Formula; Method; Remark; Formation energy [eV/atom]
melt-quenched amorphous SiYON (36.1 at.% Si, 2.3 at.% Y, 33.2 at.% O and 28.3 at.% N); ML-r2SCAN+rVV10; a learned potential made the glass; -2.0
melt-quenched amorphous Se-Te-Ge (45 at.% Te and 4 at.% Ge, balance Se); ML-r2SCAN+rVV10; a learned potential made the glass; 0.1
amorphous Fe77Si11B12; ML-r²SCAN; a learned potential made the glass; 0.0
melt-quenched amorphous lanthanum tantalum aluminum zirconium oxide (Ta/(La+Ta+Al+Zr) = 0.26, Al/(La+Ta+Al+Zr) = 0.21, Zr/(La+Ta+Al+Zr) = 0.15); ML-r2SCAN+rVV10; a learned potential made the glass; -3.5
amorphous S96La4 oxynitride with 60% N; ML-r2SCAN+rVV10; a learned potential made the glass; -0.8
melt-quenched amorphous tantalum hafnium titanium oxide (Hf/(Ta+Hf+Ti) = 0.27, Ti/(Ta+Hf+Ti) = 0.2); ML-r2SCAN+rVV10; a learned potential made the glass; -3.3
amorphous Cu60Ti23W17; ML-r²SCAN; a learned potential made the glass; 0.1
amorphous Si54B17Al16Nb13 oxide; ML-r2SCAN+rVV10; a learned potential made the glass; -2.9
melt-quenched amorphous silicon yttrium boron oxide (Y/(Si+Y+B) = 0.33, B/(Si+Y+B) = 0.28); ML-r2SCAN+rVV10; a learned potential made the glass; -3.2
melt-quenched amorphous silicon phosphorus barium oxide (P/(Si+P+Ba) = 0.24, Ba/(Si+P+Ba) = 0.13); ML-r2SCAN+rVV10; a learned potential made the glass; -2.9
amorphous Nb54Zr30La16 oxide; ML-r2SCAN+rVV10; a learned potential made the glass; -3.3
melt-quenched amorphous tin indium zirconium oxide (In/(Sn+In+Zr) = 0.31, Zr/(Sn+In+Zr) = 0.3); ML-r2SCAN+rVV10; a learned potential made the glass; -2.4
amorphous Ag28S72; ML-r2SCAN+rVV10; a learned potential made the glass; 0.1
amorphous Ge20In17Te63; ML-r2SCAN+rVV10; a learned potential made the glass; -0.1
melt-quenched amorphous Se-Te-In (34 at.% Te and 8 at.% In, balance Se); ML-r2SCAN+rVV10; a learned potential made the glass; 0.0
amorphous W77Zr23; ML-r²SCAN; a learned potential made the glass; 0.4
a-Fe-Ta-W (16 at.% Ta and 8 at.% W, balance Fe); ML-r²SCAN; a learned potential made the glass; 0.2
melt-quenched amorphous Hf-Ti-Si-O (cation ratio Hf:Ti:Si = 46:37:17); ML-r2SCAN+rVV10; a learned potential made the glass; -3.4
melt-quenched amorphous hafnium aluminum tantalum oxide (Al/(Hf+Al+Ta) = 0.23, Ta/(Hf+Al+Ta) = 0.21); ML-r2SCAN+rVV10; a learned potential made the glass; -3.5
a-Zr-P (11 at.% P, balance Zr, density 2.312 g/cm³); ML-r2SCAN+rVV10; a learned potential made the glass; -0.2
melt-quenched amorphous B-Ti (23 at.% Ti, balance B, density 2.316 g/cm³); ML-r2SCAN+rVV10; a learned potential made the glass; -0.3
a-Ba-Ge-Mg (22 at.% Ge and 9 at.% Mg, balance Ba); ML-r2SCAN+rVV10; a learned potential made the glass; -0.3
a-Zr-Hf-Co-Nb (19 at.% Hf, 8 at.% Co and 4 at.% Nb, balance Zr); ML-r²SCAN; a learned potential made the glass; 0.1
melt-quenched amorphous zirconium strontium lanthanum oxide (Sr/(Zr+Sr+La) = 0.37, La/(Zr+Sr+La) = 0.17); ML-r2SCAN+rVV10; a learned potential made the glass; -3.5